compound, space group, system, theory, remark, result
Li₀.₄₅Si₀.₃₉Ti₀.₁₆O₁.₃₂₅ glass, -, -, ML-r²SCAN+rVV10, a learned potential made the glass, density 2.7 g/cm³
c-BN(001) covered by YSn₃, -, -, ML-r2SCAN, -, interface energy 3.2 J/m²
Ca0.5Pb0.5SnO3/PbZrO3 on Ba0.5Pb0.5SnO3(001), -, -, an ML model of a dielectric-dependent hybrid with spin–orbit coupling, this method failed a lab check, hole barrier from the first layer into the second -0.3 eV
2L-YCu₂Se₄, -, -, ML-r²SCAN+rVV10, this method failed a lab check, work of separation 0.38 J/m²
Sc6Ta3MnCo2W3, P-62m, -, ML-r2SCAN, -, formation energy 0.0 eV/atom
Hf₂Sc₂Al₃, "P6/mmm, No. 191", -, "ML-r²SCAN, quasi-harmonic to first order", -, mean linear thermal expansion at 300 K by r2SCAN 9 10⁻⁶/K
BaNi₂(SbO₄)₂(0001) surface, "R3̄, No. 148", -, ML-r²SCAN+U, -, ionization energy 4.9 eV
CuSb2As3Ru10, C2/m, -, ML-r2SCAN, -, plasma frequency 3.0 eV
C₁₂H₈O₃, "P1̄, No. 2", -, ML-r²SCAN+rVV10, -, bulk modulus 14 GPa
MgCr₂Cu₆Se₁₂, "Pnma, No. 62", -, ML-r²SCAN+rVV10, -, estimated band gap 0.0 eV
Ac₃Zn₂TcO₉, "P3̄m1, No. 164", -, ML-r2SCAN, -, formation energy -2.7 eV/atom
Pnma Co2Si(101) on Pm-3m YPt3(110), -, -, ML-r²SCAN+rVV10, this method failed a lab check, work of separation 4.5 J/m²
amorphous As46Ge15Se32Te7, -, -, ML-HSE06, a learned potential made the glass, estimated gap without tail states 1.8 eV
Ca2GaGeP, P21/m, -, ML-r2SCAN, -, shear modulus 26 GPa
TiPd₂Be(100) surface, "Fm3̄m, No. 225", -, ML-r2SCAN, -, surface energy 2.0 J/m2
Sn₀.₆₈In₀.₁₉W₀.₁₃O₂.₀₃₅ glass, -, -, ML-r²SCAN+rVV10, a learned potential made the glass, formation energy -1.8 eV/atom
K2Ge3As6Au3, Pnma, Ge vacancy, ML-HSE06, further charges may be stable, transition level above valence band (0/-1) 0.5 eV
amorphous B0.5Ti0.5O1.07As0.46 on SiGe3, -, -, ML-r²SCAN with hybrid band edges, a learned potential made the glass; this method failed a lab check, electron barrier 1.4 eV
titanium containing dissolved selenium at 600 kelvin, -, -, ML-r2SCAN, -, free energy of segregation to grain boundaries -0.6 eV
Ir2Ga, P2/m, -, ML-r2SCAN, -, plasma frequency 5.5 eV
BeTe(001) covered by YPt₃, -, -, ML-r2SCAN, -, interface energy 0.2 J/m²
Fr4LiCo2AgF12, P-1, (001) surface, ML-r2SCAN, -, ionization energy 4.9 eV
Mg₂Sc₆Bi₄Te₁₇, "Cm, No. 8", -, ML-r²SCAN and r²SCAN+rVV10, -, static dielectric constant 32
Cs₂PaS₃, "C2/m, No. 12", -, ML-r²SCAN+rVV10, -, shear modulus 16 GPa